Learned estimates of DFT results (not first-principles results)

## a-GeSbSe (atomic ratio Ge:Sb:Se = 41:20:39)
ML-r2SCAN+rVV10 results
remark: a learned potential made the glass
density ρ: 5.1 g/cm³

## a-Si₂₆.₇Al₅.₁Ge₂.₄O₆₅.₈
ML-r2SCAN+rVV10 results
remark: a learned potential made the glass
density ρ: 2.4 g/cm³

## amorphous Al67Hf17La16 oxynitride with 27% N
ML-r2SCAN+rVV10 results
remark: a learned potential made the glass
density ρ: 5.1 g/cm³

## a-Zr₂₄Nb₈O₆₈
ML-r2SCAN+rVV10 results
remark: a learned potential made the glass
density ρ: 5.3 g/cm³

## amorphous Co79K21 oxide
ML-r2SCAN+rVV10 results
remark: a learned potential made the glass
density ρ: 4.7 g/cm³

## FeMgNbB metallic glass (atomic ratio Fe:Mg:Nb:B = 49:26:12:13)
ML-r²SCAN results
remark: a learned potential made the glass
density ρ: 5.5 g/cm³

## amorphous Si19Sb20Ge61
ML-r2SCAN+rVV10 results
remark: a learned potential made the glass
density ρ: 5.1 g/cm³

## a-In₂₈.₁Ti₆.₅Sn₃.₄O₆₂
ML-r2SCAN+rVV10 results
remark: a learned potential made the glass
density ρ: 6.4 g/cm³

## a-Si–Y–La–O–N (26.7 at.% Si, 10.3 at.% Y, 4.1 at.% La, 27.1 at.% O and 31.8 at.% N)
ML-r2SCAN+rVV10 results
remark: a learned potential made the glass
density ρ: 4.0 g/cm³

## a-K₅₄.₅Ti₆.₁O₃₉.₄
ML-r2SCAN+rVV10 results
remark: a learned potential made the glass
density ρ: 3.1 g/cm³

## a-La₁₉.₃Ti₁₄.₅Y₃.₃O₆₂.₉
ML-r2SCAN+rVV10 results
remark: a learned potential made the glass
density ρ: 5.4 g/cm³

## amorphous Mo55Ga34Hf11 oxide
ML-r2SCAN+rVV10 results
remark: a learned potential made the glass
density ρ: 5.1 g/cm³

## amorphous Ni69Hf21B10 oxide
ML-r2SCAN+rVV10 results
remark: a learned potential made the glass
density ρ: 6.6 g/cm³

## a-Ta₂₄.₈Si₂.₆Zr₁.₈O₇₀.₈
ML-r2SCAN+rVV10 results
remark: a learned potential made the glass
density ρ: 6.9 g/cm³

## a-TaTe (atomic ratio Ta:Te = 7:93)
ML-r2SCAN+rVV10 results
remark: a learned potential made the glass
density ρ: 5.8 g/cm³

## a-Si₁₅.₈B₁₂.₄Mg₆.₈Ge₂.₆O₆₂.₃
ML-r2SCAN+rVV10 results
remark: a learned potential made the glass
density ρ: 2.4 g/cm³